Surrogate-model predictions for known or invented materials (not calculations)

ML-r²SCAN with hybrid band edges gives a film of Si0.7Pr0.3O1.59N0.18 on GaN (remark: a learned potential made the glass; this method failed a lab check; 4f levels left out) a conduction-edge offset (Si0.7Pr0.3O1.59N0.18 minus GaN) of 2.97 eV.
ML-r²SCAN and r²SCAN+rVV10 predicts that MgI2 (P-3m1) has a static dielectric constant ε0 of 7.0.
ML-DFT-r2SCAN gives HfZr2Al2In2Sn (P1) a predicted VBM–CBM gap of 0.00 eV.
an ML model of a dielectric-dependent hybrid + spin-orbit coupling gives the KNbO3–KNbO3 heterointerface, coherently strained to (001)-oriented Sr0.5Ca0.5Zr0.25Ti0.75O3 (remark: this method failed a lab check) a valence band lineup (first layer measured from the second layer) of -0.01 eV.
ML-DFT-r2SCAN gives the ScMg2Au4 (105) surface (I4/mmm) a vacuum work function of 4.01 eV.
ML-DFT-r2SCAN gives the Ta3Mo–Al2O3 interface (remark: a learned potential made the glass) an unrelaxed work of adhesion of 2.92 J/m2.
ML-DFT-r2SCAN predicts that Ba5Na10Pu9O36 (P1) has an E_form of -2.66 eV/atom.
ML-r²SCAN with HSE06's shift predicts that amorphous Mg33Ta25Si22B20 oxynitride with 23% N (remark: a learned potential made the glass; this method failed a lab check) has a predicted Tauc bandgap Eg of 4.24 eV.
ML-DFT-r2SCAN predicts that the ScAl3–AlGaN2(000-1) interface has an interfacial energy of -0.23 J/m2.
ML-r²SCAN+rVV10 with HSE06 band edges predicts that Pm-3m ScPd3(100) on F-43m CdTe(110) (remark: this method failed a lab check) has an electron barrier height of 0.18 eV.
ML-r²SCAN+rVV10 gives c-BN(100) deposited on orthorhombic LaRh(010) (remark: this method failed a lab check) an ideal work of separation of 2.67 J/m2.
ML-r²SCAN+rVV10 with HSE06 band edges gives single-layer phosphorene/Bi(01-12) (remark: this method failed a lab check) an electron barrier height of 0.48 eV.